N on S's site in KCuS (space group Pnma) was studied in ML-HSE06 (remark: further charges may be stable), where its (−1/0) level relative to the valence band maximum equals 1.94 eV.

Within ML-HSE06, monoclinic Bi3TaO7 (space group P21) is found to have a static dielectric constant ε_0 of 49.2.

a TeO2(101)/TaVO5(100) stack was studied in ML-r2SCAN+rVV10 with HSE06 band edges, where its valence-band offset (TeO2 minus TaVO5) equals 1.50 eV.

cubic Fe2MnZn (space group Fm-3m) was studied in ML-r²SCAN, where its average linear thermal expansion coefficient at 300 K equals 14.0 10⁻⁶/K.

Within ML-r²SCAN, a-HfO2 with a crystalline Nb3MoN4 metal gate, interfacial oxygen 4.5 nm⁻² (remark: a learned potential made the glass; this method failed a lab check) is found to have a Φ_m,eff of 4.84 eV.

Within ML-r2SCAN+rVV10 with HSE06 band edges, SrMg2Sb2(0001) with a MoSi2(110) overlayer (remark: this method failed a lab check) is found to have an n-SBH of 0.56 eV.

Within ML-r2SCAN+rVV10 with HSE06 band edges, Re(0001) on LaPO4(010) (monazite type) is found to have an n-SBH of 3.40 eV.

orthorhombic Al2Zn2Hg2Se4S3 (space group C2221) was studied in ML-r2SCAN+rVV10, where its average lattice thermal conductivity κ_L at 300 K without isotope scattering (Boltzmann transport equation, r2SCAN) equals 1.15 W/(m·K).

Within ML-r2SCAN and r2SCAN+rVV10, GaS2 (space group P21) is found to have a static dielectric constant ε_0 of 8.6.

A (40-1)-oriented surface of monoclinic Ti6Ir5Ge (space group C2/m) was studied in ML-r²SCAN, where its surface formation energy equals 2.11 J/m^2.

The (22-1) surface of La3CS2 (space group C2/c) was studied in ML-r²SCAN, where its E_ads of CO (r2SCAN) equals -1.88 eV.

CuZn2(PO4)2 (space group P-1) was studied in ML-r²SCAN, where its modulus of elasticity in shear equals 43.2 GPa.

Ca2Y3Ga2Ru2Rh2 (space group P1) was studied in ML-r²SCAN, where its electron-phonon resistivity at 300 K equals 69 μΩ-cm.

Within ML-r2SCAN+rVV10, a (101)-oriented surface of tetragonal B10F12 (space group I41/a) (from the bulk band edges) is found to have an ionization energy of 8.05 eV.

CaF2(111) with a TiAl(101) overlayer was studied in ML-r2SCAN+rVV10 with HSE06 band edges (remark: this method failed a lab check), where its n-SBH equals 2.58 eV.

A (110)-oriented surface of cubic LaPd2Ti (space group Fm-3m) was studied in ML-r²SCAN, where its surface formation energy equals 0.79 J/m^2.